| Compound | Symmetry | System | Theory | Result |
|---|---|---|---|---|
| AgAlGa2Y | I-4m2 | - | ML-r²SCAN | ω_p 4.4 eV |
| NaSr10V3AsO19 | P-1 | (1-11) surface, from the bulk band edges | ML-HSE | VBM depth below vacuum 3.9 eV |